| Crystal | Space group | Case | Method | Remark | Result |
|---|---|---|---|---|---|
| RuCuAl3 | P3m1 | - | ML-r2SCAN meta-GGA | - | phonon-limited resistivity at 300 K 14.6 μΩ cm |
| Ac2Pd2O5 | P4_2/m | H interstitial | ML-DD-RSH-CAM | further charges may be stable | transition level above valence band (+1/0) 2.65 eV |
| a-Mg54Ge5Sb41 (at.%) | - | - | ML-r²SCAN+rVV10 | a learned potential made the glass | formation energy -0.22 eV/atom |
| Hg0.3125Mg0.6875S–InP heterointerface on In0.625Ga0.375As0.4375P0.5625(001) | - | - | ML-HSE06 + SOC | this method failed a lab check | electron barrier from the first layer into the second -0.01 eV |
| Ti3S4 | C2/m | neutral S vacancy, S-rich | ML-r2SCAN meta-GGA | - | formation energy 3.90 eV |
| Sb2Te3 | C2/m | - | ML-r²SCAN+rVV10 | - | bulk modulus 25.5 GPa |
| amorphous Sn22Se78 | - | - | an ML model of a learned potential | - | density 4.40 g/cm³ |
| AlN–In0.3125Al0.4375Ga0.25N heterointerface on GaN(10−10) | - | - | ML-HSE06 + SOC | this method failed a lab check | electron barrier from the first layer into the second -1.50 eV |